{"formula": "amorphous Si43Hf30Zr27 oxynitride with 6% N", "xc": "ML-r2SCAN+rVV10", "remark": "a learned potential made the glass", "⟨CN_cation⟩": 5.20}
{"formula": "glassy Y0.49Na0.28La0.23O0.203N0.678", "xc": "ML-r2SCAN+rVV10", "remark": "a learned potential made the glass", "⟨CN_cation⟩": 5.04}
{"formula": "glassy 75.4In2O3-15.8HfO2-8.8WO3 (mol%)", "xc": "ML-r2SCAN+rVV10", "remark": "a learned potential made the glass", "⟨CN_cation⟩": 5.71}
{"formula": "glassy 57MgO-43SiO2 (mol%)", "xc": "ML-r2SCAN+rVV10", "remark": "a learned potential made the glass", "⟨CN_cation⟩": 4.50}
{"formula": "glassy 63SiO2-18.5In2O3-18.5Ta2O5 (mol%)", "xc": "ML-r2SCAN+rVV10", "remark": "a learned potential made the glass", "⟨CN_cation⟩": 4.78}
{"formula": "glassy 58.7Ga2O3-41.3TiO2 (mol%)", "xc": "ML-r2SCAN+rVV10", "remark": "a learned potential made the glass", "⟨CN_cation⟩": 4.83}
{"formula": "amorphous Si63Y37 oxynitride with 25% N", "xc": "ML-r2SCAN+rVV10", "remark": "a learned potential made the glass", "⟨CN_cation⟩": 4.91}
{"formula": "glassy 80.2SiO2-13.2Li2O-6.6Na2O (mol%)", "xc": "ML-r2SCAN+rVV10", "remark": "a learned potential made the glass", "⟨CN_cation⟩": 4.05}
{"formula": "glassy 61.1ZrO2-11.1Ta2O5-18.9HfO2-8.9SiO2 (mol%)", "xc": "ML-r2SCAN+rVV10", "remark": "a learned potential made the glass", "⟨CN_cation⟩": 6.17}
{"formula": "glassy 48.1ZrO2-44.9TiO2-7La2O3 (mol%)", "xc": "ML-r2SCAN+rVV10", "remark": "a learned potential made the glass", "⟨CN_cation⟩": 6.33}
{"formula": "glassy 57.5La2O3-42.5SiO2 (mol%)", "xc": "ML-r2SCAN+rVV10", "remark": "a learned potential made the glass", "⟨CN_cation⟩": 6.17}
{"formula": "glassy 64Nb2O5-22Y2O3-14Lu2O3 (mol%)", "xc": "ML-r2SCAN+rVV10", "remark": "a learned potential made the glass", "⟨CN_cation⟩": 6.09}
{"formula": "glassy 55BaO-17Ta2O5-28.1HfO2 (mol%)", "xc": "ML-r2SCAN+rVV10", "remark": "a learned potential made the glass", "⟨CN_cation⟩": 6.41}
{"formula": "glassy 68.4MgO-31.6Ga2O3 (mol%)", "xc": "ML-r2SCAN+rVV10", "remark": "a learned potential made the glass", "⟨CN_cation⟩": 4.61}
{"formula": "glassy Y0.57Hf0.22Mg0.17La0.04O0.778N0.498", "xc": "ML-r2SCAN+rVV10", "remark": "a learned potential made the glass", "⟨CN_cation⟩": 5.43}
{"formula": "glassy 28.2Al2O3-46.2HfO2-25.6MgO (mol%)", "xc": "ML-r2SCAN+rVV10", "remark": "a learned potential made the glass", "⟨CN_cation⟩": 5.27}
{"formula": "glassy 38.6La2O3-36.8Bi2O3-24.6HfO2 (mol%)", "xc": "ML-r2SCAN+rVV10", "remark": "a learned potential made the glass", "⟨CN_cation⟩": 5.69}
{"formula": "amorphous Zr78N10Ti6Al6 oxide", "xc": "ML-r2SCAN+rVV10", "remark": "a learned potential made the glass", "⟨CN_cation⟩": 6.23}
{"formula": "glassy 70HfO2-25SiO2-5TiO2 (mol%)", "xc": "ML-r2SCAN+rVV10", "remark": "a learned potential made the glass", "⟨CN_cation⟩": 5.66}
{"formula": "glassy 84.4WO3-11.5MgO-4.2P2O5 (mol%)", "xc": "ML-r2SCAN+rVV10", "remark": "a learned potential made the glass", "⟨CN_cation⟩": 4.99}
{"formula": "glassy Si0.7Zr0.16B0.14O0.828N0.734", "xc": "ML-r2SCAN+rVV10", "remark": "a learned potential made the glass", "⟨CN_cation⟩": 4.10}
{"formula": "glassy 76TiO2-17Bi2O3-7WO3 (mol%)", "xc": "ML-r2SCAN+rVV10", "remark": "a learned potential made the glass", "⟨CN_cation⟩": 5.70}
{"formula": "glassy 55.6ZnO-14.2Al2O3-26GeO2-4.1In2O3 (mol%)", "xc": "ML-r2SCAN+rVV10", "remark": "a learned potential made the glass", "⟨CN_cation⟩": 4.42}
{"formula": "glassy 42.6SnO2-18.3Al2O3-30.8SiO2-8.3HfO2 (mol%)", "xc": "ML-r2SCAN+rVV10", "remark": "a learned potential made the glass", "⟨CN_cation⟩": 4.98}
{"formula": "glassy 42.9La2O3-42.9MgO-14.3WO3 (mol%)", "xc": "ML-r2SCAN+rVV10", "remark": "a learned potential made the glass", "⟨CN_cation⟩": 5.98}
{"formula": "amorphous Hf65Ti30Ta5 oxide", "xc": "ML-r2SCAN+rVV10", "remark": "a learned potential made the glass", "⟨CN_cation⟩": 6.20}
{"formula": "glassy 51.5ZnO-19.8Ga2O3-14.4MgO-14.4SiO2 (mol%)", "xc": "ML-r2SCAN+rVV10", "remark": "a learned potential made the glass", "⟨CN_cation⟩": 4.32}
{"formula": "amorphous In66Ti19As15 oxide", "xc": "ML-r2SCAN+rVV10", "remark": "a learned potential made the glass", "⟨CN_cation⟩": 5.51}
{"formula": "amorphous Hf35Al28Ti23Si14 oxide", "xc": "ML-r2SCAN+rVV10", "remark": "a learned potential made the glass", "⟨CN_cation⟩": 5.35}
{"formula": "amorphous B58Ti42 oxynitride with 37% N", "xc": "ML-r2SCAN+rVV10", "remark": "a learned potential made the glass", "⟨CN_cation⟩": 3.99}
{"formula": "glassy Si0.91Al0.09O0.5N0.97", "xc": "ML-r2SCAN+rVV10", "remark": "a learned potential made the glass", "⟨CN_cation⟩": 4.02}
{"formula": "amorphous Hf67Al26Cu7 oxynitride with 30% N", "xc": "ML-r2SCAN+rVV10", "remark": "a learned potential made the glass", "⟨CN_cation⟩": 5.55}